Estimates from a network trained on simulations for real and hypothetical materials (not calculations)

amorphous Ti59La41 oxide was studied in ML-r²SCAN+rVV10 (remark: a learned potential made the glass), where its mass per unit volume equals 5.07 g cm⁻³. amorphous iron-silicon-boron-phosphorus (68 at.% Fe, 11 at.% Si, 4 at.% B and 17 at.% P) was studied in ML-r²SCAN (remark: a learned potential made the glass), where its mass per unit volume equals 6.75 g cm⁻³. amorphous tungsten-gold-nitrogen (64 at.% W, 5 at.% Au and 31 at.% N) was studied in ML-r²SCAN (remark: a learned potential made the glass), where its mass per unit volume equals 16.00 g cm⁻³. amorphous Hf₁₉.₉Si₁₁.₂Al₅.₁O₅₂.₄N₁₁.₅ was studied in ML-r²SCAN+rVV10 (remark: a learned potential made the glass), where its mass per unit volume equals 6.73 g cm⁻³. Within ML-r²SCAN, amorphous iron-boron-phosphorus (65 at.% Fe, 13 at.% B and 22 at.% P) (remark: a learned potential made the glass) is found to have a mass per unit volume of 6.74 g cm⁻³. amorphous carbon-tellurium-selenium (14 at.% C, 29 at.% Te and 57 at.% Se) was studied in ML-r²SCAN+rVV10 (remark: a learned potential made the glass), where its mass per unit volume equals 4.58 g cm⁻³. Within ML-r²SCAN+rVV10, amorphous Al23S77 (remark: a learned potential made the glass) is found to have a mass per unit volume of 2.21 g cm⁻³. amorphous Cr58Mg28Ca14 oxide was studied in ML-r²SCAN+rVV10 (remark: a learned potential made the glass), where its mass per unit volume equals 3.97 g cm⁻³. amorphous aluminum-arsenic-selenium-sulfur (21 at.% Al, 19 at.% As, 53 at.% Se and 7 at.% S) was studied in ML-r²SCAN+rVV10 (remark: a learned potential made the glass), where its mass per unit volume equals 3.97 g cm⁻³. Within ML-r²SCAN+rVV10, amorphous Ti50Ge37Si13 oxide (remark: a learned potential made the glass) is found to have a mass per unit volume of 3.60 g cm⁻³. Within ML-r²SCAN+rVV10, amorphous Si72Ti15Nb13 oxide (remark: a learned potential made the glass) is found to have a mass per unit volume of 2.64 g cm⁻³. amorphous Zn₂₈.₃Sn₇.₁Al₅.₃Ga₃.₅O₅₅.₈ was studied in ML-r²SCAN+rVV10 (remark: a learned potential made the glass), where its mass per unit volume equals 5.49 g cm⁻³. amorphous Si₁₅.₈Hf₉.₂Al₉.₂Sr₇.₅O₃₂.₇N₂₅.₇ was studied in ML-r²SCAN+rVV10 (remark: a learned potential made the glass), where its mass per unit volume equals 4.85 g cm⁻³. Within ML-r²SCAN+rVV10, amorphous Si₂₁.₇Al₈.₂B₅.₇O₆₄.₃ (remark: a learned potential made the glass) is found to have a mass per unit volume of 2.25 g cm⁻³. amorphous tungsten-nickel-boron (75 at.% W, 4 at.% Ni and 21 at.% B) was studied in ML-r²SCAN (remark: a learned potential made the glass), where its mass per unit volume equals 16.65 g cm⁻³. Within ML-r²SCAN+rVV10, amorphous germanium-tellurium-sulfur (14 at.% Ge, 12 at.% Te and 74 at.% S) (remark: a learned potential made the glass) is found to have a mass per unit volume of 2.87 g cm⁻³. Within ML-r²SCAN+rVV10, amorphous Te₁₇.₃Zr₁₃.₃Al₅.₄O₅₃.₈N₁₀.₂ (remark: a learned potential made the glass) is found to have a mass per unit volume of 5.20 g cm⁻³. Within ML-r²SCAN+rVV10, amorphous germanium-tellurium-sulfur (11 at.% Ge, 9 at.% Te and 80 at.% S) (remark: a learned potential made the glass) is found to have a mass per unit volume of 2.66 g cm⁻³. Within ML-r²SCAN, amorphous iron-nickel-boron (65 at.% Fe, 19 at.% Ni and 16 at.% B) (remark: a learned potential made the glass) is found to have a mass per unit volume of 7.64 g cm⁻³. amorphous germanium-antimony-sulfur (51 at.% Ge, 27 at.% Sb and 22 at.% S) was studied in ML-r²SCAN+rVV10 (remark: a learned potential made the glass), where its mass per unit volume equals 4.96 g cm⁻³. amorphous (Y₀.₉₃La₀.₀₇)₂O₃ was studied in ML-r²SCAN+rVV10 (remark: a learned potential made the glass), where its mass per unit volume equals 5.16 g cm⁻³. Within ML-r²SCAN+rVV10, amorphous Zn₂₆.₈In₁₁.₈Al₆.₈O₅₄.₆ (remark: a learned potential made the glass) is found to have a mass per unit volume of 5.59 g cm⁻³. Within ML-r²SCAN+rVV10, amorphous Mo42Si31Hf21Zr6 oxide (remark: a learned potential made the glass) is found to have a mass per unit volume of 4.74 g cm⁻³. Within ML-r²SCAN, amorphous W64B25Nb11 (remark: a learned potential made the glass) is found to have a mass per unit volume of 15.63 g cm⁻³. amorphous cobalt-boron-carbon (71 at.% Co, 23 at.% B and 6 at.% C) was studied in ML-r²SCAN (remark: a learned potential made the glass), where its mass per unit volume equals 8.12 g cm⁻³. Within ML-r²SCAN+rVV10, amorphous indium-germanium-tellurium (7 at.% In, 39 at.% Ge and 54 at.% Te) (remark: a learned potential made the glass) is found to have a mass per unit volume of 5.58 g cm⁻³. Within ML-r²SCAN+rVV10, amorphous silver-tin-yttrium-selenium (63 at.% Ag, 17 at.% Sn, 13 at.% Y and 7 at.% Se) (remark: a learned potential made the glass) is found to have a mass per unit volume of 8.14 g cm⁻³. Within ML-r²SCAN+rVV10, glassy tellurium lanthanum oxynitride (Te₀.₆₁La₀.₃₉O₀.₉₆N₀.₅₆₄) (remark: a learned potential made the glass) is found to have a mass per unit volume of 5.68 g cm⁻³. amorphous Na-doped TiO₂ (13 cation % Na) was studied in ML-r²SCAN+rVV10 (remark: a learned potential made the glass), where its mass per unit volume equals 3.80 g cm⁻³. Within ML-r²SCAN+rVV10, amorphous Hf₁₇.₅Sc₁₆.₄La₂.₆O₆₃.₅ (remark: a learned potential made the glass) is found to have a mass per unit volume of 6.96 g cm⁻³. Within ML-r²SCAN+rVV10, amorphous Sn₁₇.₅Al₁₁.₃In₇.₇O₆₃.₅ (remark: a learned potential made the glass) is found to have a mass per unit volume of 5.84 g cm⁻³. amorphous Si75W13Ge12 oxide was studied in ML-r²SCAN+rVV10 (remark: a learned potential made the glass), where its mass per unit volume equals 2.98 g cm⁻³.